Surrogate-model predictions

film of HoTl(111) on OsP₂(010)
functional: ML-r2SCAN+rVV10
remark: this method failed a lab check: work of separation
interface separation energy: 2.6 J m-2

Pt(111)–β-NaFeO2-type LiGaO₂(100) interface
functional: ML-r2SCAN+rVV10
remark: this method failed a lab check: a work of adhesion's change between two substrates
work of interfacial separation per unit area: 2 J m-2

TiAl(101) on NaTaO3(120) (orthorhombic perovskite structure)
functional: ML-r2SCAN+rVV10
remark: this method failed a lab check: a work of adhesion's change between two substrates
work of interfacial separation per unit area: 1.6 J m-2

film of cubic PbTiO₃(100) on CuSbS₂(001)
functional: ML-r2SCAN+rVV10
interface separation energy: 0.6 J m-2

film of Ru₂Si(001) on NbAs(101)
functional: ML-r2SCAN+rVV10
interface separation energy: 3.8 J m-2

film of IrGe(001) on LiF(100)
functional: ML-r2SCAN+rVV10
remark: this method failed a lab check: work of separation
interface separation energy: 0.4 J m-2

film of Mo₂N(100) on ZrGe₂(021)
functional: ML-r2SCAN+rVV10
interface separation energy: 2.5 J m-2

film of Ti₅Se₄(110) on Mo₃Al₂C(100)
functional: ML-r2SCAN+rVV10
interface separation energy: 2.3 J m-2

film of CoPt(100) on Ti₅Si₃(0001)
functional: ML-r2SCAN+rVV10
interface separation energy: 4.9 J m-2

Cu(001)–ζ-Fe2N-type W₂C(101) interface
functional: ML-r2SCAN+rVV10
remark: this method has passed no lab check, and failed one on pairs that react
work of interfacial separation per unit area: 3.4 J m-2

film of Sr₂Sn(001) on MgSe(100)
functional: ML-r2SCAN+rVV10
interface separation energy: 0.6 J m-2

film of TiAl₃(101) on RuO₂(101)
functional: ML-r2SCAN+rVV10
interface separation energy: 4.5 J m-2

Cmcm Zr3AlN(021) on Pm-3m CsPbBr3(100)
functional: ML-r2SCAN+rVV10
remark: this method failed a lab check: work of separation
interface separation energy: 1.8 J m-2

Pnma IrSi(011) on I4/mmm Y2BiO2(001)
functional: ML-r2SCAN+rVV10
interface separation energy: 2.8 J m-2

film of TmTl(110) on ZrW₂(111)
functional: ML-r2SCAN+rVV10
interface separation energy: 3.4 J m-2

film of TaN(10-10) [P-62m] on Cu₃Ge(100)
functional: ML-r2SCAN+rVV10
interface separation energy: 2.9 J m-2

Cu₃Au(111)–Al-ended 211 MAX-type V₂AlC(0001) interface
functional: ML-r2SCAN+rVV10
remark: this method has passed no lab check, and failed one on pairs that react
work of interfacial separation per unit area: 3.2 J m-2

film of Ir(100) on InGaSb₂(001) [zincblende (100)]
functional: ML-r2SCAN+rVV10
remark: this method failed a lab check: work of separation
interface separation energy: 3.5 J m-2

film of SiS₂(100) on La₄Ti₃O₁₂(01-12)
functional: ML-r2SCAN+rVV10
interface separation energy: 0.2 J m-2

P-3m1 Ta2C(0001) on P63/mmc Sm(0001)
functional: ML-r2SCAN+rVV10
interface separation energy: 3.3 J m-2

film of NbAu₂(11-20) on cubic C(100)
functional: ML-r2SCAN+rVV10
remark: this method failed a lab check: work of separation
interface separation energy: 3.3 J m-2

film of BaNb₄O₆(001) on Ni₃P(110)
functional: ML-r2SCAN+rVV10
interface separation energy: 1.6 J m-2

film of In(101) on CuGaSe₂(101)
functional: ML-r2SCAN+rVV10
remark: this method failed a lab check: work of separation
interface separation energy: 0.7 J m-2

film of SrTl(100) on Hf₅Si₃(0001)
functional: ML-r2SCAN+rVV10
interface separation energy: 2.4 J m-2

film of YSi(111) on Ag₅SbS₄(110)
functional: ML-r2SCAN+rVV10
remark: this method failed a lab check: work of separation
interface separation energy: 1.5 J m-2

film of LaPb₃(100) on Pt(111)
functional: ML-r2SCAN+rVV10
interface separation energy: 3.4 J m-2

Fm-3m NdS(100) on Fm-3m MgO(100)
functional: ML-r2SCAN+rVV10
remark: this method failed a lab check: work of separation
interface separation energy: 0.7 J m-2

film of Tb(0001) on YIr₂(111)
functional: ML-r2SCAN+rVV10
interface separation energy: 4.1 J m-2

film of Zr₉S₂(101) on trigonal SiO₂(10-10)
functional: ML-r2SCAN+rVV10
remark: this method failed a lab check: work of separation
interface separation energy: 3.3 J m-2

Fm-3m ThSe(100) on Pbam PbZrO3(001)
functional: ML-r2SCAN+rVV10
remark: this method failed a lab check: work of separation
interface separation energy: 1.8 J m-2

film of YPt₃(100) on Mg₂SiO₄(101)
functional: ML-r2SCAN+rVV10
remark: this method failed a lab check: work of separation
interface separation energy: 2 J m-2

film of Pd₄S(110) on ZrSi₂(001)
functional: ML-r2SCAN+rVV10
interface separation energy: 4.2 J m-2